Output of a DFT surrogate (not calculations)

ZnLiRbS$_2$ (space group P$\bar{1}$, No. 2) by ML-r2SCAN+rVV10 (remark: without LO-TO splitting) -> highest zone-center phonon 414 cm⁻¹
Cu$_3$Ga$_5$Al$_2$H$_3$Se$_9$ (space group C2, No. 5) by ML-r²SCAN (remark: without LO-TO splitting) -> highest zone-center phonon 1423 cm⁻¹
Fe$_{11}$Mn$_{13}$O$_{32}$ (space group P$\bar{1}$, No. 2) by ML-r2SCAN+U (remark: without LO-TO splitting) -> highest zone-center phonon 636 cm⁻¹
Al$_{18}$CdP$_{18}$S (space group Cc, No. 9) by ML-r2SCANh (remark: without LO-TO splitting) -> highest zone-center phonon 483 cm⁻¹
CrP$_2$O$_6$ (space group C2/c, No. 15) by ML-r2SCAN+U (remark: without LO-TO splitting) -> highest zone-center phonon 1293 cm⁻¹
ordered Hg$_{0.2}$Cd$_{0.8}$S (space group R3m, No. 160) by ML-r2SCAN+rVV10 (remark: without LO-TO splitting) -> highest zone-center phonon 308 cm⁻¹
Cs3Y7Hf4W6O38 (space group C2/c) by ML-r²SCAN (remark: without LO-TO splitting) -> highest zone-center phonon 919 cm⁻¹
FeTi6GeO16 (space group Pmmn) by ML-r2SCAN+U (remark: without LO-TO splitting) -> highest zone-center phonon 837 cm⁻¹
NaFeCl3 (space group Cccm) by ML-r2SCAN+U (remark: without LO-TO splitting) -> highest zone-center phonon 284 cm⁻¹
FH$_2$AsO$_4$·H$_2$O (space group Pna2$_1$, No. 33) by ML-r²SCAN (remark: without LO-TO splitting) -> highest zone-center phonon 3648 cm⁻¹
MnBiSiO$_6$ (space group P4$_2$nm, No. 102) by ML-r2SCAN+U (remark: without LO-TO splitting) -> highest zone-center phonon 772 cm⁻¹
Pb15SbSe16 (space group Im-3m) by ML-r²SCAN (remark: without LO-TO splitting) -> highest zone-center phonon 134 cm⁻¹
AuGaPm$_2$BaSe$_6$ (space group C2, No. 5) by ML-r2SCAN+rVV10 (remark: without LO-TO splitting) -> highest zone-center phonon 254 cm⁻¹
SrGeF6 (space group R-3m) by ML-r²SCAN (remark: without LO-TO splitting) -> highest zone-center phonon 651 cm⁻¹
monoclinic KFeSO$_4$F by ML-r2SCAN+U (remark: without LO-TO splitting) -> highest zone-center phonon 1172 cm⁻¹
Y$_2$Ca$_7$GeSb$_4$P$_4$ (space group C2/c, No. 15) by ML-r²SCAN (remark: without LO-TO splitting) -> highest zone-center phonon 322 cm⁻¹
InCF (space group C2/m, No. 12) by ML-r²SCAN (remark: without LO-TO splitting) -> highest zone-center phonon 1667 cm⁻¹
KNaTe (space group Pnma) by ML-r2SCAN+rVV10 (remark: without LO-TO splitting) -> highest zone-center phonon 173 cm⁻¹
In$_3$Te$_4$ (space group P6$_3$/m, No. 176) by ML-r2SCAN+rVV10 (remark: without LO-TO splitting) -> highest zone-center phonon 174 cm⁻¹
Cu$_3$YNdCsP$_4$O$_{18}$ (space group P$\bar{1}$, No. 2) by ML-HSE (remark: without LO-TO splitting) -> highest zone-center phonon 1181 cm⁻¹
ScZn$_2$SbO$_6$ (space group R3, No. 146) by ML-r²SCAN (remark: without LO-TO splitting) -> highest zone-center phonon 719 cm⁻¹
NpScRa$_2$O$_6$ (space group Fm$\bar{3}$m, No. 225) by ML-r²SCAN (remark: without LO-TO splitting) -> highest zone-center phonon 687 cm⁻¹
ZnSr$_2$PN (space group P2$_1$/m, No. 11) by ML-r²SCAN (remark: without LO-TO splitting) -> highest zone-center phonon 586 cm⁻¹
C$_{12}$H$_{12}$CuN$_2$O$_6$ (space group Cc, No. 9) by ML-r2SCAN+rVV10 (remark: without LO-TO splitting) -> highest zone-center phonon 3537 cm⁻¹
ordered Sr$_{0.375}$Ca$_{0.625}$Te (space group R$\bar{3}$m, No. 166) by ML-r2SCAN+rVV10 (remark: without LO-TO splitting) -> highest zone-center phonon 204 cm⁻¹
HfZn$_2$RbO$_4$F (space group I4/mcm, No. 140) by ML-r²SCAN (remark: without LO-TO splitting) -> highest zone-center phonon 777 cm⁻¹
AgNiAsO4 (space group P21/c) by ML-r²SCAN (remark: without LO-TO splitting) -> highest zone-center phonon 836 cm⁻¹
MgPbAg$_2$S$_4$ (space group I$\bar{4}$, No. 82) by ML-r²SCAN (remark: without LO-TO splitting) -> highest zone-center phonon 338 cm⁻¹
Au$_4$Pt$_5$ (space group P$\bar{3}$m1, No. 164) by ML-r²SCAN (remark: without LO-TO splitting) -> highest zone-center phonon 196 cm⁻¹
Mn$_2$CoSi$_2$PbO$_{10}$ (space group P$\bar{1}$, No. 2) by ML-r2SCAN+U (remark: without LO-TO splitting) -> highest zone-center phonon 995 cm⁻¹
Ca2Pd6Sn (space group C2/m) by ML-r²SCAN (remark: without LO-TO splitting) -> highest zone-center phonon 244 cm⁻¹
Zn3O5F (space group P-1) by ML-r2SCAN+U (remark: without LO-TO splitting) -> highest zone-center phonon 1080 cm⁻¹